* FeSn2F11 (#72): ML-r2SCAN+U (remark: without LO-TO splitting) highest-frequency Γ mode without LO–TO splitting 696 1/cm
* film of tetragonal In(001) on hexagonal LaZn5(0001): ML-r2SCAN+rVV10 (remark: this method failed a lab check) ideal work of separation (W_sep) 1.8 J/m2
* Ti4Pt2InC2 (#194), C–Ti antisite pair, charge: 0: ML-r²SCAN formation energy of a close antisite pair 7.8 eV
* SrCa3Ag2Sn2Au4 (Ibam): ML-r²SCAN bare plasma frequency ωpl 3.3 eV